Estimated by a model fitted to DFT

Formula & Symmetry & System & Theory & Result \\
\hline
cubic calcium difluoride & Fm$\bar{3}$m & Mg–Mo defect pair (Mg$_{Ca}$–Mo$_{Ca}$) & ML-estimated HSE & pair binding energy (positive means attraction) for Mg$_{Ca}^{0}$ + Mo$_{Ca}^{0}$ → (Mg$_{Ca}$-Mo$_{Ca}$)$^{0}$ 0.17 eV \\
monoclinic hafnium(IV) oxide & - & C–I defect pair (C$_{O}$–I$_{O}$) & ML-estimated HSE & pair binding energy (positive means attraction) for neutral defects 3.55 eV \\